Values estimated by a neural network for possibly hypothetical materials

* (001) PbVO₄ surface (P-1, triclinic), from the bulk band edges: ML-DFT-HSE06 valence band maximum below the vacuum level 7.44 eV
* (110) CoLuO₄ surface (C2/c, monoclinic), from the bulk band edges: ML-DFT-HSE06 valence band maximum below the vacuum level 6.90 eV